# A fitted model's guesses for possibly hypothetical materials (not first-principles results)

tetragonal Si4TeSe5 (P-4m2) was studied in ML-r²SCAN+rVV10, where its enthalpy of formation equals -0.26 eV per atom. triclinic Ca11ZrC24 (P-1) was studied in ML-r2SCAN meta-GGA, where its enthalpy of formation equals -0.13 eV per atom. hexagonal Ca3S18Mo2 (P-62m) was studied in ML-r²SCAN+rVV10, where its enthalpy of formation equals -0.79 eV per atom. triclinic Hf4MgNb2B4C4 (P-1) was studied in ML-r2SCAN meta-GGA, where its enthalpy of formation equals -0.82 eV per atom. Within ML-r²SCAN+rVV10, trigonal In2Nb3HS6 (P-3c1) is found to have an enthalpy of formation of -1.00 eV per atom. Within ML-HSE06 hybrid DFT, monoclinic Cu2RaSiTe2S2 (C2) is found to have an enthalpy of formation of -0.82 eV per atom. tetragonal AlIrZn2 (I4/mmm) was studied in ML-r2SCAN meta-GGA, where its enthalpy of formation equals -0.43 eV per atom. Within ML-r²SCAN+U, K4MnCr3Se8O24 (P1) is found to have an enthalpy of formation of -1.53 eV per atom.